# Learned estimates of DFT results for real and hypothetical materials

We ran ML-DFT-r2SCAN on PbTaO3Br (P21/c) (temperature: 300) and found that its mean lattice thermal conductivity with one isotope of each element at 300 K by the Boltzmann equation in r2SCAN is 1.5 W/(m K). When the interchange of one Al atom and one Zr atom in Zr3Al2AgC5 (Pm) (charge: 0) is calculated with ML-DFT-r2SCAN, the energy to exchange two nearby atoms is 2.0 eV. We ran ML-DFT-r2SCAN on the a-Al2O3–crystalline WYN2 interface (remark: a learned potential made the glass; this method failed a lab check) and found that its effective work function is 3.9 eV. We ran ML-r²SCAN+rVV10 with HSE06 band edges on Rb on Sr's site in Sr3BeCu4S6 (P1) (in the growth that favours it most) (remark: further charges may be stable) and found that its formation energy with Fermi level in mid gap is -0.3 eV.